Approximate values: calculated results with some random noise added.

As for the tin dopant replacing silicon at site 3 of atomic plane 3 (coordinated by 4 Si) at the interface between silicon and amorphous Co₀.₅₀Si₀.₅₀, sample 2, the segregation energy from the bulk with approximate r²SCAN (VASP, relaxed) comes out at -0.19 eV.
If you need the segregation energy from the bulk for the tin dopant replacing silicon at site 1 of atomic plane 3 (coordinated by 4 Si) at the interface between silicon and amorphous Ti₀.₅₀Si₀.₅₀, sample 14 (remark: the film changed), approximate HSE06 + spin-orbit coupling gives -0.23 eV.
The short answer is that the approximate HSE06 + spin-orbit coupling (Ansatz) segregation energy from the bulk for Sn substituting for Si in the film (site 10, 4 Ti and 3 Si neighbors) of the amorphous Ti₀.₅₀Si₀.₅₀/Si contact (wide sample 10) is about -0.62 eV.
The approximate r²SCAN (VASP, unrelaxed, cells: 4) number for the segregation energy from the bulk of the phosphorus dopant replacing silicon at site 2 of atomic plane 2 (coordinated by 4 Si) at the interface between silicon and amorphous Ni₀.₅₀Si₀.₅₀, sample 2 is -0.63 eV.
The predicted segregation energy from the bulk for P for Si in plane 4 (site 1, with 4 Si as neighbours) at a contact of amorphous Ti0.50Si0.50 on Si, sample 11, using approximate r²SCAN (VASP, relaxed), is about 0.10 eV.
For the As-doped a-Ti₀.₅₀Si₀.₅₀/Si contact (sample 1, dopant on Si site 8 in the film, coordination 7 Ti + 1 Si), the segregation energy from the bulk at the approximate r²SCAN (VASP, relaxed, force limit: 0.01) level of theory is about -1.07 eV.
Approximate r²SCAN (VASP, unrelaxed, k points: 2) | substitutional P on Si site 3 (1 Ti, 2 Ge and 2 Si neighbors) in plane 2 of the amorphous Ti₀.₆₂(Si,Ge)0.38/Si₀.₅Ge₀.₅ interface (sample 2) | segregation energy from the bulk | about -0.56 eV
The approximate r²SCAN (VASP, relaxed) functional places the segregation energy from the bulk for S for Ge in the film (site 1, with 4 Ti, 2 Ge and 1 Si as neighbours) at a contact of amorphous Ti0.50(Si,Ge)0.50 on Si0.5Ge0.5, sample 22 at -3.1 eV.
Approximate r²SCAN (VASP, relaxed) predicts the segregation energy from the bulk for In for Ge in plane 3 (site 4, with 2 Ge and 2 Si as neighbours) at a contact of amorphous Ti0.50(Si,Ge)0.50 on Si0.5Ge0.5, sample 1 to be -0.38 eV.
In approximate r²SCAN (VASP, relaxed), the segregation energy from the bulk associated with S_i in the a-Hf₀.₅₀Si₀.₅₀ layer of a contact to Si (site 3, coordination 1 Hf + 5 Si, sample 4) is -2.3 eV.
The predicted segregation energy from the bulk for Se_i in the a-Hf₀.₅₀Si₀.₅₀ layer of a contact to Si (site 3, coordination 2 Hf + 5 Si, sample 4), using approximate HSE06 + spin-orbit coupling, is about -0.98 eV.
Note that the approximate r²SCAN (VASP, relaxed) segregation energy from the bulk for the selenium dopant replacing silicon at site 3 of atomic plane 3 (coordinated by 4 Si) at the interface between silicon and amorphous Co₀.₅₀Si₀.₅₀, sample 2 is -0.70 eV.
For a system consisting of P substituting for Si in the film (site 8, 4 Ti and 5 Si neighbors) of the amorphous Ti₀.₅₀Si₀.₅₀/Si contact (wide sample 4), the approximate r²SCAN (VASP, relaxed) segregation energy from the bulk is about -0.52 eV.
Applied to the tin dopant replacing silicon at site 1 of atomic plane 2 (coordinated by 4 Si) at the interface between silicon and amorphous Co₀.₅₀Si₀.₅₀, sample 4, approximate HSE06 + spin-orbit coupling gives the segregation energy from the bulk as -0.09 eV.
The segregation energy from the bulk for the arsenic dopant replacing silicon at site 1 of atomic plane 4 (coordinated by 4 Si) at the interface between silicon and amorphous Ti₀.₃₃Si₀.₆₇, sample 4, according to approximate r²SCAN (VASP, relaxed), is -0.6 eV.
